# Approximate values from a learned model for known or invented materials

formula; space group; system; theory; migration energy barrier [eV]
ordered Cd₀.₂₅Zn₀.₇₅Au; P4̄3m; interstitial Au (Auᵢ) diffusion, path: the easiest; ML-r²SCAN+rVV10 on a learned potential's paths; 0.1